crystal  space group  theory  band gap E_g neglecting spin-orbit coupling (r2SCAN) [eV]
Tl2LiICl6  P4/mmm  ML-r²SCAN  1.3
SrSeS2  P3m1  ML-r²SCAN  1.2
CaLaAgTe3  Cmcm  ML-r²SCAN  1.2
BaNaB9O15  I4/mmm  ML-r²SCAN  6.2
Ga3SnTePbSe5  Pba2  ML-r²SCAN  1.3
Sn(PO4)Cl  C2/c  ML-r²SCAN  3.7
Li2AgBiCl6  R3  ML-r²SCAN  3.5
IrTe6Br3  R-3c  ML-r²SCAN  1.2